Machine-learning estimates for known or invented materials (not first-principles results)

[ML-r²SCAN] stack with a mixed oxide of sodium (75%) and indium (25%) between amorphous SiO2 and amorphous HfO2 (remark: a learned potential made the glass; this method failed a lab check; the HfO2 is largely crystalline): threshold voltage shift = -1.33 V